Formula & Symmetry & Method & Electronic permittivity \\
\hline
cubic ScTiSbO$_6$ & P4$_3$32 & ML-r2SCAN & 4.7 \\
ZnPt3S4 & P-43n & ML-r2SCAN & 13 \\